ML-r²SCAN predicts that MgCa2O3 [P-3m1, trigonal] has a zero-point energy of 59 meV per atom.